# Surrogate-model predictions for real and hypothetical materials (not simulated directly)

Zr2Mg2C3 (R-3m), (01-15) surface by ML-r²SCAN -> WF 3.62 eV
PbSi3 (P-4m2) by ML-r2SCAN+rVV10 -> bulk modulus K 69 GPa